At the ML-HSE level, AgZn2GaS4 (I-42m) (remark: without LO-TO splitting) shows a top optical phonon of 364 cm⁻¹.
According to ML-r²SCAN, Bi2S6V3 (P4/mbm) (remark: without LO-TO splitting) has a top optical phonon of 414 cm⁻¹.
According to ML-r²SCAN, In5Sc4Ti (P4/mmm) (remark: without LO-TO splitting) has a top optical phonon of 235 cm⁻¹.
According to ML-r²SCAN, AsCoO5V (P2_12_12_1) (remark: without LO-TO splitting) has a top optical phonon of 933 cm⁻¹.